Ge3P2 (No. 166) | ML-r²SCAN | ρ(300 K): 25.9 micro-ohm cm
amorphous SiO2-ZrO2-ZnO (molar ratio 47:42:11) | ML-r²SCAN+rVV10 (remark: a learned potential made the glass) | elastic modulus: 90 GPa
Ca2SnO4 (010)/Li2O (111) | ML-r²SCAN+rVV10 with HSE06 band edges | ΔE_v (Ca2SnO4 relative to Li2O): -0.70 eV
RbBeVO4 (Pna21) | ML-r²SCAN | formation enthalpy: -2.66 eV atom⁻¹